Provenance: each value below was estimated by a machine-learned model emulating the named method, and none was calculated or measured. Some random noise has been added.

Method: estimated HSE06; property: binding energy; structure: the titanium adatom paired with the calcium-on-Mo substitution at nearest-neighbour distance in 1L-MoSe2 (remark: all defects neutral); value: 1.9 eV.
Modelling the silver(111)-on-iridium oxide (100) interface carrying an amount of sulfur equivalent to 0.60 ML (remark: this method has passed no lab check, and failed one on pairs that react) with estimated r²SCAN+rVV10, one finds that the interfacial work of separation (both surfaces relaxed, impurity retained by the one that binds it more strongly) is 1.0 J/m2.
The estimated HSE06 binding energy (positive if they attract) (between neutral defects) for the (Zr_Ge + Liᵢ) complex in germanium is 1.34 eV.
Within the estimated HSE06 approximation, the E_bind (positive means attraction) for neutral defects for a complex of a Te-on-O substitution and an Ag-on-Mg substitution (TeO–AgMg) in B1 MgO takes the value 1.5 eV.
The short answer is that the estimated r2SCAN relaxed adhesion energy (work per area to split the interface, minimized over which surface keeps the impurity) for a film of chromium(110) on potassium chloride (110) with 5.5e14 manganese atoms per square centimetre at the interface (remark: not checked against measurements) is 0.6 J/m2.
Going by estimated r2SCAN, the interfacial work of separation (both surfaces relaxed, impurity retained by the one that binds it more strongly) for an interface holding 12.5 atoms/nm² of aluminum between silver(111) and tantalum(V) nitride (110) (remark: not checked against measurements) should be 1.0 J/m2.
With exchange and correlation described by estimated r²SCAN+rVV10, the relaxed work of adhesion for an interface holding carbon at an areal density of 4.3 nm^-2 between chromium(110) and strontium fluoride (111) (remark: this method failed a lab check: a work of adhesion's change between two substrates) is about 0.6 J/m2.
Going by estimated HSE06, the total neutral-cluster binding energy for a single Sb2SeV defect in diamond-cubic Ge (Fd-3m) should be 5.2 eV.
At the estimated HSE06 level, the binding energy (positive if they attract) (between neutral defects) for substitutional silver on the beryllium site complexed with substitutional phosphorus on the beryllium site in wurtzite beryllium oxide is about 7.2 eV.
According to estimated HSE06, the defect-defect binding energy for one molybdenum atom adsorbed on the sheet in the first coordination shell of the aluminum-on-Mo substitution in 1L-MoS2 (remark: all defects neutral) equals 2.5 eV.
In the case of the Te–Co complex (Te_{S}–Coᵢ) in cubic ZnS, the association energy (energy cost of separating the pair) for neutral pair from neutral constituents from estimated HSE06 is about 0.46 eV.
With exchange and correlation described by estimated HSE06, the binding energy (neutral pair from neutral constituents, energy released on pairing) for a Cd–Zr defect pair (Cd_{Si}–Zr_{i}) in diamond cubic elemental silicon (Fd-3m) is 2.1 eV.
Based on estimated r2SCAN, the segregation energy (energy change on moving the dopant from inside the semiconductor to its most stable interface site) for an interface between magnesium and silicon(111) containing an extra fluorine atom between lattice sites (remark: an idealized interface) is estimated at -3.1 eV.
Entry for Al-terminated Nb2AlC(0001) coated with bismuth(0001), with hydrogen at a dose of 2.4e14 cm^-2 at the boundary (remark: this method has passed no lab check, and failed one on pairs that react): estimated r²SCAN+rVV10 interfacial work of separation = 1.0 J/m2.
For a system consisting of the ruthenium aluminide (110)/strontium hafnate (001) interface with 9.6 atoms/nm² of nitrogen (remark: this method failed a lab check: a work of adhesion's change between two substrates), the estimated r²SCAN+rVV10 work of separation (relaxed separated slabs minus the joined interface, per unit area, with the impurity on its preferred side) is about 1.4 J/m2.
As for a layer of nickel monoaluminide (110) on a substrate of WSi-terminated pentatungsten trisilicide (110) with 6.7 atoms of fluorine per square nanometre sandwiched between them (remark: this method has passed no lab check, and failed one on pairs that react), the relaxed work of adhesion with estimated r²SCAN+rVV10 comes out at 1.27 J/m2.
Based on estimated HSE06, the attachment energy (one extra neutral interstitial joining a neutral cluster, positive if bound) for a single molybdenum interstitial added to the Ge4V complex in diamond cubic Si is estimated at 2.5 eV.
The estimated HSE06 neutral complex binding energy for the first-neighbour pair formed by cobalt substituting for W and a vacancy left by a missing W atom in 1L-WSe2 is 0.58 eV.
